* Ga2HfRu in P4/mmm: ML-DFT (r2SCAN) shear modulus 65 GPa
* Y8AuN4 in C2/m: ML-DFT (r2SCAN) predicted band gap 0.00 eV
* ZnGeSbP in Cc: ML-r²SCAN+rVV10 bulk modulus 68 GPa
* Au3Fe2(0001) surface in P-3m1: ML-RPBE adsorption energy of N by RPBE 2.48 eV
* InGaP (68.75% In)/InGaP (12.5% In) heterojunction on a (001) GaAs0.5625P0.4375 substrate: ML-HSE06 with spin–orbit coupling (remark: this method failed a lab check) hole barrier from the first layer into the second 0.11 eV
* BaMg3Sb2Sn3 in Cm, V_Sn: ML-hybrid DFT (HSE06) (remark: further charges may be stable) transition level above valence band (+1/0) 0.15 eV
* BaO in Fm-3m, Li_Ba, at the allowed chemical potentials that minimize its formation energy: ML-r²SCAN with HSE06 band edges (remark: further charges may be stable) formation energy with Fermi level in mid gap 0.65 eV
* Al2IrTi6 in P-62m: ML-DFT (r2SCAN) plasma frequency 2.44 eV
* AsCoMnPt in P3: ML-DFT (r2SCAN) bulk modulus 150 GPa
* Mn13Pd6V2Zn3 in I4/mmm: ML-DFT (r2SCAN) predicted band gap 0.00 eV
* amorphous Hf0.8Sc0.2O1.9 on monolayer MoS2: ML-r²SCAN with hybrid band edges (remark: a learned potential made the glass; this method failed a lab check) electron barrier 2.45 eV
* AgPb6Br12 in R-3, (10-14) surface: ML-r²SCAN+rVV10 work function 5.82 eV